Neural-network predictions for known or invented materials (not calculations).

(110)-oriented NbAlLi4O6 surface in C2; ML-r²SCAN; ionization potential (IP) 6.01 eV
β-Al0.5Ga1.5O3/β-Al0.5In0.25Ga1.25O3 on β-Al1.5In0.25Ga0.25O3(010); an ML model of a dielectric-dependent hybrid + SOC (remark: this method failed a lab check); valence band lineup (β-Al0.5Ga1.5O3 measured from β-Al0.5In0.25Ga1.25O3) -0.06 eV
(001)-oriented Hf2GeSb3 surface in P-4m2; ML-r2SCAN+rVV10; electron work function 5.00 eV
crystalline Mo3AlC4 on amorphous HfSiO4; ML-r²SCAN (remark: a learned potential made the glass); unrelaxed W_sep 1.15 J m-2
wurtzite-stannite SnZnAg2S4; ML-r2SCAN+rVV10; isotopically pure average lattice thermal conductivity at room temperature (r2SCAN, BTE) 1.12 W/mK
Fm-3m DyH2(111) on Pca21 CoAsS(010); ML-r2SCAN+rVV10 (remark: this method failed a lab check); work of interfacial separation 1.87 J m-2
Ta2TiCaN4 in Pmma; ML-r²SCAN; estimated band-gap energy 0.00 eV
LuAgSe2 in P212121; ML-r²SCAN; r2SCAN electronic dielectric constant 7.77
MoB/GaSb (110); ML-r2SCAN with HSE06 band edges (remark: this method failed a lab check); electron injection barrier 0.21 eV
a-As10S13Sb16Se61; ML-HSE06 (remark: a learned potential made the glass); estimated energy gap excluding band tails 1.77 eV
PaN (100) on a FeP2 (101) substrate; ML-r2SCAN+rVV10 (remark: this method failed a lab check); work of interfacial separation 3.32 J m-2
Ba12Sb2As3P in P-3m1; ML-HSE06; estimated band-gap energy 0.00 eV
In0.25Al0.5625Ga0.1875As/In0.5Al0.5As0.875Sb0.125 on InP(001); ML-HSE06 + SOC (remark: this method failed a lab check); valence band lineup (In0.25Al0.5625Ga0.1875As measured from In0.5Al0.5As0.875Sb0.125) -0.15 eV
Sc2Se3 in Fddd, Zr at the Sc position, optimal growth conditions for forming the defect; ML-r2SCAN with HSE06 band edges (remark: further charges may be stable); defect formation energy E^f for a mid-gap Fermi level -0.46 eV
CdTiP2O8 in C2/m; ML-DD-r2SCANH; estimated band-gap energy 5.40 eV
amorphous As37Ge29Te28Se6; ML-HSE06 (remark: a learned potential made the glass); estimated energy gap excluding band tails 1.42 eV